Surrogate-model predictions

crystal; system; theory; remark; -1/-3 level, VBM-referenced [eV]
monoclinic HfO2; N_i defect adjacent to the O monovacancy; ML-HSE06; shallow levels aren't counted; 5.23